Properties predicted by machine learning for possibly hypothetical materials.

According to ML-r²SCAN, In1 O6 Pb1 Sc1 Zn1 in P2₁ has a hole Frohlich coupling of 4.1.
At the ML-r²SCAN level, Ba2 Bi1 Nb1 O6 in Cmc2₁ shows a hole Frohlich coupling of 6.6.
According to ML-r²SCAN, Ge1 O6 S2 in P2₁/c has a hole Frohlich coupling of 5.7.
According to ML-r2SCAN+rVV10 and r2SCAN, S6 Sn2 Te1 in C2/m has a hole Frohlich coupling of 1.72.
According to ML-r2SCAN+rVV10 and r2SCAN, Ba2ZnSbN in P21/m has a hole Frohlich coupling of 0.89.
According to ML-r²SCAN, magnesium dititanate (MgTi₂O₅) in Cmcm has a hole Frohlich coupling of 3.02.
According to ML-r²SCAN, In4 O7 S6 Sn3 in P2₁ has a hole Frohlich coupling of 4.1.
According to ML-r²SCAN, Ag1 Cu1 In2 P4 in I4̄ has a hole Frohlich coupling of 0.182.
According to ML-r²SCAN, Ca1 O2 Pd1 in C2/m has a hole Frohlich coupling of 2.27.
At the ML-r²SCAN level, Zn4PdO6 in R-3c shows a hole Frohlich coupling of 2.39.
At the ML-r2SCAN+rVV10 and r2SCAN level, Se6 Si1 Sn4 in Cc shows a hole Frohlich coupling of 1.46.
At the ML-r²SCAN level, Ga2 Ge3 O12 Sr3 in Ia3̄d shows a hole Frohlich coupling of 5.7.